Values estimated by a neural network (not simulated directly):

Task: estimate the ML-r²SCAN+rVV10 result for Lu₃GaFe₃Pd (Pma2).
Answer: formation energy -0.34 eV per atom

Task: estimate the ML-r²SCAN result for CaHf₈AgN₇ (Pm).
Answer: formation energy -1.57 eV per atom

Task: estimate the ML-r²SCAN result for Y₂Mg₄Ga₃Cu (Pm).
Answer: formation energy -0.36 eV per atom

Q: What does ML-r²SCAN give for Au₂NiPtGa₆ (R-3m)?
A: The formation energy is -0.33 eV per atom.

Q: What does ML-r²SCAN give for Ga₅GeO₂N₅ (P6₃mc)?
A: The formation energy is -0.90 eV per atom.

Task: estimate the ML-r²SCAN result for CaMg4Mn2Nb3Al4 (P4/mmm).
Answer: formation energy -0.14 eV per atom

Task: estimate the ML-r²SCAN result for U₃In₂P₂Au₃ (P2/m).
Answer: formation energy -0.66 eV per atom

Task: estimate the ML-r²SCAN result for ScPtZn₃ (Pnma).
Answer: formation energy -0.59 eV per atom